Estimated by a model fitted to DFT

At the surrogate HSE06 level, interstitial Cl next to interstitial H in bulk 2H-MoS2 shows a binding energy for E_F pinned at the conduction band's bottom of 0.76 eV.
According to ML-estimated HSE06, the B_Zr-Nb_Zr pair in monoclinic ZrO2 has a binding energy (attraction positive) for B_Zr(-1) + Nb_Zr(-1) → B_Zr–Nb_Zr(-2) of 0.06 eV.
According to ML-estimated HSE06, I at an O site next to substitutional Sn on the Hf sublattice in monoclinic HfO2 [P21/c] has an equilibrium binding energy at mid-gap of 0.59 eV.
At the ML-HSE06 level, Ca on Ga's site next to Li on Zn's site in crystalline InGaZnO4, with Ga and Zn ordered in rows shows a binding energy (positive if they attract) (Ca_Ga(0) + Li_Zn(+1) → Ca_Ga–Li_Zn(+1)) of 0.71 eV.